Surrogate-model predictions

carbon in Fd-3m, vacancy-mediated Au diffusion on the C sublattice, diamond-cubic, q = +1 | estimated hybrid DFT (HSE06) | migration barrier: 8.2 eV